A machine-learned model estimated all of the following values to approximate the stated functional; they are not calculations or measurements. Some random noise has been added.

For a system consisting of Te at a site normally held by Si in the interfacial region of PtGe/Si(100) (remark: an idealized interface), the ML-r2SCAN segregation energy (negative when the best interface site is more stable than a site inside the semiconductor) is -1.52 eV.
In the ML-HSE06 description of the B–Ni complex (B$_\text{Si}$–Ni$_\text{Si}$) in zincblende Si$_{0.5}$Ge$_{0.5}$ (F-43m, alloy with ordered site occupancy), the association energy (neutral defects, isolated defects minus complex) is about 0.0 eV.
In ML-HSE06, the binding energy (neutral defects, positive = bound) associated with the P–Nb complex (P_As–Nb_i) in cubic BAs is 0.6 eV.
The ML-HSE06 functional places the interstitial-to-cluster binding energy for one W atom in an interstitial position trapped by a single Be2V defect in Ge (remark: all defects neutral) at 2.7 eV.
In the case of interstitial Nb next to interstitial Zr in diamond-cubic Ge (Fd-3m), the binding energy (positive if they attract) (between neutral defects) from ML-HSE06 is 1.48 eV.
The binding energy (positive if they attract) (between neutral defects) obtained with ML-HSE06 for Pd on La's site next to vanadium on La's site in hexagonal La2O3 (P-3m1) is about 0.4 eV.
In ML-HSE06, the binding energy (positive if they attract) (between neutral defects) associated with Sb_Si–Ni_i in zinc-blende Si0.5Ge0.5 (F-43m, cubic, ordered alloy) is 0.6 eV.
For the stepwise interstitial binding energy of the Mn interstitial attached to a cluster of three C substituted next to a vacancy in silicon (remark: all defects neutral), ML-HSE06 yields 3.06 eV.
The short answer is that the ML-HSE06 Eb for neutral defects (energy cost of separating the pair) for a vacancy of Se next to N on Se's site in zinc-blende ZnSe (F-43m) is 2.5 eV.
For the complex formed by a sulfur substitutional on silicon and an yttrium substitutional on germanium in zinc-blende Si0.5Ge0.5 (ordered alloy phase), the binding energy (neutral pair from neutral constituents, positive means attraction) expected from ML-HSE06 is 2.7 eV.
Note on Sn(100) on W-terminated WC(0001) with Cl at 0.50 monolayer coverage trapped beneath the film (remark: this method has passed no lab check, and failed one on pairs that react): work of adhesion (energy per area to part the interface into relaxed surfaces, leaving the impurity where the energy is lower) with ML-r2SCAN+rVV10 is about 0.72 J/m^2.
The binding energy for the first-neighbour pair formed by Re on the Mo sublattice and a vacant Mo site in ML MoSe₂ (remark: all defects neutral), according to ML-HSE06, is 0.89 eV.
